Learned estimates of DFT results for materials that may not exist

C₁₅H₁₅Cl₅Ag₅Br₃S₃ (space group #8) was studied in ML-r²SCAN+rVV10, where its cohesive energy of the solid equals 4.2 eV/atom.
Se10 Sn3 Zn4 (space group #122) was studied in ML-r²SCAN+rVV10, where its cohesive energy of the solid equals 3.2 eV/atom.
Within ML-r²SCAN, In3GeSn4 (space group P4/mmm) is found to have a cohesive energy of the solid of 2.9 eV/atom.
Rb3HPo (space group Pm-3m) was studied in ML-r²SCAN, where its cohesive energy of the solid equals 2.1 eV/atom.
Within ML-r²SCAN, B1 Ge1 Mn4 Sn1 (space group #156) is found to have a cohesive energy of the solid of 3.8 eV/atom.
Cu2 Mn1 Pt5 (space group #139) was studied in ML-r²SCAN, where its cohesive energy of the solid equals 5.3 eV/atom.
Ag7 F2 P2 (space group #191) was studied in ML-r²SCAN, where its cohesive energy of the solid equals 3.0 eV/atom.
Cs1 F1 H3 O3 P1 (space group #2) was studied in ML-r²SCAN, where its cohesive energy of the solid equals 4.1 eV/atom.
C6 Si2 Sn1 Ti9 (space group #160) was studied in ML-r²SCAN, where its cohesive energy of the solid equals 6.5 eV/atom.
Al3 Ge1 Mn2 (space group #4) was studied in ML-r²SCAN, where its cohesive energy of the solid equals 3.7 eV/atom.
Ga3 Ti1 Tm4 (space group #140) was studied in ML-r²SCAN, where its cohesive energy of the solid equals 4.4 eV/atom.
Pt2 Zn1 (space group #139) was studied in ML-r²SCAN, where its cohesive energy of the solid equals 4.7 eV/atom.